Estimates, from a fitted model

For each compound: ML-estimated formation enthalpy [eV atom⁻¹]; ML-estimated total thermal conductivity [W/(m K)]; ML-estimated bulk modulus B [GPa]; ML-estimated shear modulus [GPa]; ML-estimated Debye temperature [K]
Ge₀.₉₄Si₀.₀₆O₂ | -2.02 11.0 65 38.2 420
Ag₈SiSe₆ | -0.23 0.247 48.0 12.5 150
Cu₁₅Rh | 0.01 134 149 50 340
Ba2AlMn3N7 | -0.75 3.62 99 50 400
Li₂Pr₃ | -0.05 6.7 24.0 10.0 160
YF₂ | -3.74 10.0 85 37.9 390
CoGe₂ | -0.14 33.5 143 68 400
P₂N | -0.04 33.4 45.8 40.7 430
Li₀.₆In₁.₄ | -0.23 70 39.9 15.5 190
Na₃Sn₂ [P4₂/mnm] | -0.25 1.29 22.3 10.3 210
LaMg2H7 | -0.41 3.61 57 42.8 540
RhSb₂₅O₃₉ | -1.44 2.02 32.7 23.6 270
Cu₈SnS₆ | -0.31 0.96 72 26.0 270
BiS₀.₄Te₀.₆I | -0.32 0.51 21.9 10.9 130
AlTeF [Pmmn] | -1.89 4.22 29.5 17.9 230
SmOF | -4.18 4.87 131 65 390
Ho₅Sb₃ | -1.10 6.2 70 38.8 220
Pt₂₅Ge₉ | -0.39 1.59 227 57 230
AsSe₂ | -0.11 1.68 17.0 11.5 170
SmFe₂PO₇ | -2.57 3.88 141 56 470
Na₃FeAgAuF₁₀ | -2.20 1.10 45.3 18.3 270
V₂N₃ | -0.81 13.2 223 120 680
Mo₅O₃ | -0.92 13.8 274 98 430
CoCrO2 [R-3m] | -1.77 13.0 179 77 520